ML estimates.

Calculations on the yttrium bismuth oxide Y3BiO6 in Cmc21 with ML-HSE06 yield a formation energy of -3.00 eV/atom.
Calculations on Sr2HfSc2SnO8 in C2/c with ML-PBE0 (remark: without LO-TO splitting) yield a highest optical phonon frequency at Γ of 766 cm-1.
With ML-r²SCAN, we obtain for the Ni5Ga3–diamond(111) interface an interfacial energy per unit area (γ_int) of 3.43 J/m2.
With ML-r2SCAN with HSE06 band edges, we obtain for the YNi3–c-BN(001) interface (remark: this method failed a lab check) a Φ_Bn of 3.65 eV.
Calculations on Sc solute in Ni at 750 K with ML-r²SCAN yield a grain boundary segregation free energy of -0.91 eV.
Calculations on the (0001) face of thorium cadmium sulfide Th5Cd4S in R-3m with ML-r2SCAN+rVV10 yield a surface energy per unit area of 1.14 J/m2.
With an ML model of a dielectric-dependent hybrid+SOC, we obtain for an AgNbO3/Ca0.5Sr0.5TiO3 heterostructure, pseudomorphic on BaTiO3(001) (remark: this method failed a lab check) a VBM of AgNbO3 relative to Sr0.5Ca0.5TiO3 of 0.57 eV.
With an ML model of a dielectric-dependent hybrid+SOC, we obtain for a LaSc0.25Al0.75O3/LaY0.5Ga0.5O3 heterostructure, pseudomorphic on PbSnO3(001) (remark: this method failed a lab check) a CBM of LaGa0.5Y0.5O3 relative to LaAl0.75Sc0.25O3 of 0.74 eV.
With ML-r2SCAN+rVV10 with HSE06 band edges, we obtain for tetragonal GeO2(100) contacted by Zn(10-10) (remark: this method failed a lab check) a Φ_Bn of -0.21 eV.
With ML-r²SCAN, we obtain for Al2Si2O7 in Pnma (at 300 K) a κ_lat without phonon-isotope scattering of 13.6 W/mK.
Calculations on a β-Ga1.5Al0.5O3/β-Al1.25In0.5Ga0.25O3 heterostructure, pseudomorphic on β-Al1.5In0.25Ga0.25O3(010) with an ML model of a dielectric-dependent hybrid+SOC (remark: this method failed a lab check) yield a VBM of β-Al0.5Ga1.5O3 relative to β-Al1.25In0.5Ga0.25O3 of 0.18 eV.
Calculations on HfRhAl2 in Cmcm with ML-r²SCAN (remark: without LO-TO splitting) yield a highest optical phonon frequency at Γ of 376 cm-1.
With ML-RPBE, we obtain for the (11-20) face of calcium iridium silicide Ca3Ir3Si2 in R3m an E_ads(O) from RPBE of -1.54 eV.
With ML-r²SCAN, we obtain for the (10-10) face of titanium tin sulfide Ti6Sn2S in P-3m1 a surface energy per unit area of 1.48 J/m2.
Calculations on Au2MnAl in Fm-3m with ML-r²SCAN yield a shear modulus of 25.3 GPa.
Calculations on the (10-1) surface of Y2C2Sb in C2/m with ML-r²SCAN yield a workfunction of 3.59 eV.
Calculations on aluminum substituting for magnesium (AlMg) in Ba2MgSi2O7 in C2/c with ML-r2SCAN with HSE06 band edges (remark: further charges may be stable) yield a trap level E_t − E_v (+1/0) of 5.82 eV.
Calculations on the (1 0 1) face of lithium gallium selenide LiGaSe2 in I-42d with ML-r²SCAN yield a surface energy per unit area of 0.51 J/m2.
With ML-r²SCAN, we obtain for the Fe–diamond(110) interface an interfacial energy per unit area (γ_int) of 5.07 J/m2.
With ML-r²SCAN, we obtain for Ca7SiAg4Hg14Se25 in P-421m an ion-clamped dielectric constant (r²SCAN) of 8.2.
Calculations on FeSb3Ir3Se3S2 in P-1 with ML-r²SCAN yield a shear modulus of 89 GPa.
Calculations on the (021) surface of RhInSn in Cmcm with ML-r²SCAN yield a workfunction of 4.30 eV.
With ML-r²SCAN, we obtain for the (0 1 3) face of tin oxide SnO in Imma (from the bulk band edges) an ionisation energy of 4.99 eV.
Calculations on Dy2Cd2GeO7 in P-421m with ML-r²SCAN yield a static k value of 14.4.
Calculations on Ca2TeGe2Sb in Fmmm with ML-r²SCAN yield a bare plasma frequency ω_pl of 3.91 eV.
With ML-r2SCAN+rVV10, we obtain for SbAsO3 in P-1 an average electron effective mass of 1.04 m0.
With ML-r²SCAN, we obtain for melt-quenched amorphous Mo16Ge60N24 (2.272 g/cc) (remark: a learned potential made the glass) a static relative permittivity of 20.3.
Calculations on Sc6InS3 in P21/m with ML-r²SCAN yield a shear modulus of 38.9 GPa.
Calculations on C4H6MnClTc3O3Se in P-1 with ML-r2SCAN+rVV10 yield a m_h* of 10.9 m0.
With ML-r²SCAN, we obtain for Lu2Sc4Ni5Ge2 in P63mc a bulk resistivity at room temperature of 79 μΩ cm.
Calculations on SnMg2 intermetallic in P42/mnm with ML-HSE06 yield a formation energy of -0.12 eV/atom.
With an ML model of a dielectric-dependent hybrid+SOC, we obtain for a PbSn0.75Zr0.25O3/KNb0.5Ta0.5O3 heterostructure, pseudomorphic on PrScO3(001) (remark: this method failed a lab check) a CBM of KTa0.5Nb0.5O3 relative to PbZr0.25Sn0.75O3 of -0.79 eV.